Q: What does ML-HSE give for YPO4 (space group #88)?
A: The estimated band gap Eg is 7.5 eV.